{"compound": "La6Sb4O12Te3", "space_group": "Fd-3m, No. 227", "system": "Sb vacancy (V_Sb), at the chemical potential limit most favorable to the defect", "method": "ML-r2SCAN with HSE06 band edges", "remark": "further charges may be stable", "formation energy with Fermi level in mid gap [eV]": 0.34}